Machine-learning estimates, not calculations

Within estimated r2SCAN, substitutional As on the O sublattice diffusing with a O vacancy in charge state -1 in hexagonal La2O3 is found to have a kinetic barrier to long-range diffusion of 2.81 eV.

The Li_Si–V_Si complex [+1] in 4H-SiC was studied in ML-r2SCAN, where its energy barrier for diffusion (excluding formation) equals 4.11 eV.

Within estimated r2SCAN, Hf_i(+4) in GaAs (zinc-blende) is found to have a hopping barrier for long-range diffusion of 2.31 eV.

The C interstitial with charge 0 in CdTe (zinc-blende) was studied in surrogate HSE06, where its long-range migration barrier equals 0.87 eV.

Within surrogate HSE06, the -2 state of Si on interstitial sites in rhombohedral YOF is found to have an energy barrier for diffusion (excluding formation) of 1.41 eV.

Diffusing C interstitials in the +2 charge state in SnO2 (P42/mnm) (rutile) was studied in surrogate r2SCAN, where its diffusion barrier equals 1.17 eV.

Within estimated HSE06, interstitial chlorine diffusion in MoS2 (P63/mmc) (bulk 2H, charge -1) is found to have a hopping barrier for long-range diffusion of 1.01 eV.

Be(Zn) diffusing via V(Zn) in the -2 charge state in ZnS (F-43m) (zinc-blende) was studied in ML-r2SCAN, where its hopping barrier for long-range diffusion equals 1.54 eV.

Within surrogate r2SCAN, As substituting Te and migrating via a Te vacancy, q = +1 in ZnTe (F-43m) (zinc-blende) is found to have a migration barrier of 1.58 eV.

Within surrogate HSE06, C in interstitial configuration with charge +2 in monoclinic HfO2 is found to have a migration barrier of 1.42 eV.

The +1 state of P_Mg bound to a nearest-neighbour Mg vacancy in rock-salt MgO was studied in ML-r2SCAN, where its hopping barrier for long-range diffusion equals 3.08 eV.

Within ML-estimated r2SCAN, migration of interstitial W in GeO2 (P42/mnm) (rutile, charge +2) is found to have an activation energy for migration of 2.05 eV.